Values estimated by a neural network for real and hypothetical materials (not first-principles results):

Calculations on Pd6TaSbSc (space group Amm2) with ML-DFT-r2SCAN yield a real part of the dielectric function at 633 nm of 5.6.

Calculations on Ba3H12Rh2 (space group P-3m1) with ML-DFT-HSE06 yield an electronic polarizability α_e of 28.1 Å³ per formula unit.

Calculations on Ca2MoN5Ta (space group Cmc2_1) (T/K = 300) with ML-DFT-r2SCAN yield a κ_lat of 4.1 W/(m K).

With ML-DFT-r2SCAN, we obtain for Y5MgAg4 (space group P4/mmm) an imaginary part of the dielectric constant due to interband transitions at 1.5 eV of 10.8.

With ML-DFT-r2SCAN, we obtain for AlNV2 (space group R-3m) a log-log slope of magnetic moment versus volume of 4.40.

With ML-r2SCAN+rVV10, we obtain for Y2BiScS6 (space group Ibca) (at 300 K) a median phonon mean free path for heat conduction of 55 nm.

With ML-DFT-r2SCAN, we obtain for Co2Ni8Pd (space group C2/m) a reflectivity at the dip wavelength of 64.3 %.

Calculations on Hf2IrO20Ti2Y6 (space group R-3) with ML-DFT-r2SCAN yield a phonon cutoff frequency of 782 cm-1.